Surrogate-model predictions

According to surrogate r2SCAN+rVV10, a cubic GaAs (111)A/cubic AlP (111)A stack has a work of separation of 1.69 J/m².

At the surrogate r2SCAN+rVV10 level, a rhombohedral Ti<sub>5</sub>Al<sub>2</sub>C<sub>3</sub> (0001)/rhombohedral PtTe (0001) stack shows a work of separation of 2.74 J/m².

At the surrogate r2SCAN+rVV10 level, a body-centered cubic Ta (110)/monoclinic HfO<sub>2</sub> (10-1) stack (remark: this method failed a lab check: work of separation) shows a work of separation of 2.15 J/m².

At the surrogate r2SCAN+rVV10 level, Pm-3m ThTe(110) on Pm-3m YMg(100) shows a work of separation of 1.81 J/m².

At the surrogate r2SCAN+rVV10 level, a hexagonal NbB<sub>2</sub> (10-11)/cubic HfRu (100) stack shows a work of separation of 4.07 J/m².

According to surrogate r2SCAN+rVV10, CuAu(101) on Ta2O5(110) (B-type pentoxide structure) (remark: this method failed a lab check: a work of adhesion's change between two substrates) has a work of separation of 0.85 J/m².

At the surrogate r2SCAN+rVV10 level, a tetragonal FePt (001)/orthorhombic CaZrO<sub>3</sub> (001) stack (remark: this method failed a lab check: work of separation) shows a work of separation of 2.03 J/m².

At the surrogate r2SCAN+rVV10 level, an orthorhombic Ba<sub>2</sub>ZnSb<sub>2</sub> (011)/TiO<sub>2</sub> (110) [P4<sub>2</sub>/mnm] stack shows a work of separation of 0.94 J/m².

At the surrogate r2SCAN+rVV10 level, I4/mmm TiH2(112) on P63/mmc Ti(0001) shows a work of separation of 3.34 J/m².

According to surrogate r2SCAN+rVV10, a FeSi-type PdGa (110)/monoclinic Ni<sub>3</sub>Sn<sub>4</sub> (20-1) stack has a work of separation of 2.51 J/m².

According to surrogate r2SCAN+rVV10, an orthorhombic MoGe<sub>2</sub> (100)/rhombohedral Ga<sub>2</sub>O<sub>3</sub> (0001) stack (remark: this method failed a lab check: work of separation) has a work of separation of 1.25 J/m².

At the surrogate r2SCAN+rVV10 level, a hexagonal Ta<sub>2</sub>AlC (0001)/body-centered cubic Li (110) stack shows a work of separation of 2.47 J/m².

According to surrogate r2SCAN+rVV10, an orthorhombic CrB (010)/rhombohedral ScAlCO (10-11) stack (remark: this method failed a lab check: work of separation) has a work of separation of 2.76 J/m².

According to surrogate r2SCAN+rVV10, a L12-ordered CuAu<sub>3</sub> (111)/hexagonal YSi<sub>2</sub> (10-10) stack has a work of separation of 2.2 J/m².

At the surrogate r2SCAN+rVV10 level, a monoclinic MoTe<sub>2</sub> (001)/pyrochlore Bi<sub>2</sub>Ru<sub>2</sub>O<sub>7</sub> (111) stack shows a work of separation of 0.98 J/m².

At the surrogate r2SCAN+rVV10 level, a FeB-type ZrGe (010)/monoclinic Pd<sub>7</sub>Se<sub>2</sub> (10-1) stack shows a work of separation of 3.46 J/m².

At the surrogate r2SCAN+rVV10 level, P42/mnm CrO2(101) on I4/mmm TiH2(101) shows a work of separation of 2.74 J/m².

At the surrogate r2SCAN+rVV10 level, a cubic CoSi<sub>2</sub> (110)/tetragonal Rb<sub>2</sub>HgO<sub>2</sub> (101) stack (remark: this method failed a lab check: work of separation) shows a work of separation of 0.44 J/m².

According to surrogate r2SCAN+rVV10, a trigonal BaMg<sub>2</sub>As<sub>2</sub> (0001)/rhombohedral TlBiS<sub>2</sub> (10-11) stack has a work of separation of 0.64 J/m².

At the surrogate r2SCAN+rVV10 level, Fm-3m Co2FeGa(111) on P63/mmc Ti3AlC2(0001) shows a work of separation of 4.95 J/m².

At the surrogate r2SCAN+rVV10 level, a tetragonal Ta<sub>3</sub>B<sub>2</sub> (110)/monoclinic Y<sub>2</sub>SiO<sub>5</sub> (20-1) stack (remark: this method failed a lab check: work of separation) shows a work of separation of 1.8 J/m².

At the surrogate r2SCAN+rVV10 level, a C49 ZrSi<sub>2</sub> (010)/orthorhombic RbO (011) stack (remark: this method failed a lab check: work of separation) shows a work of separation of 0.55 J/m².

According to surrogate r2SCAN+rVV10, a L12 NbRh<sub>3</sub> (111)/orthorhombic Mo<sub>2</sub>C (010) stack has a work of separation of 4.88 J/m².

According to surrogate r2SCAN+rVV10, a monoclinic In<sub>2</sub>Ge<sub>2</sub>O<sub>7</sub> (010)/rhombohedral SbI<sub>3</sub> (0001) stack has a work of separation of 0.38 J/m².

At the surrogate r2SCAN+rVV10 level, a rhombohedral Y<sub>2</sub>C (0001)/rhombohedral RbLaO<sub>2</sub> (0001) stack (remark: this method failed a lab check: work of separation) shows a work of separation of 0.27 J/m².

According to surrogate r2SCAN+rVV10, a tetragonal MoB (001)/hexagonal K<sub>3</sub>Sb (10-11) stack (remark: this method failed a lab check: work of separation) has a work of separation of 0.88 J/m².

According to surrogate r2SCAN+rVV10, an orthorhombic RuB<sub>2</sub> (100)/anti-ThCr2Si2-type Gd<sub>2</sub>BiO<sub>2</sub> (103) stack has a work of separation of 2.02 J/m².

According to surrogate r2SCAN+rVV10, a tetragonal Fe<sub>2</sub>B (001)/hexagonal Hf (10-10) stack has a work of separation of 4.44 J/m².

At the surrogate r2SCAN+rVV10 level, a cubic TmMg (110)/NaCl-type ThP (100) stack shows a work of separation of 1.77 J/m².

According to surrogate r2SCAN+rVV10, P63/mmc Tm(0001) on Pnma BaCO3(001) (remark: this method failed a lab check: work of separation) has a work of separation of 1.07 J/m².

According to surrogate r2SCAN+rVV10, a cubic LaPd<sub>3</sub> (111)/cubic HoTl (111) stack has a work of separation of 2.34 J/m².

According to surrogate r2SCAN+rVV10, a cubic LaS (100)/cubic HfRu (111) stack has a work of separation of 2.59 J/m².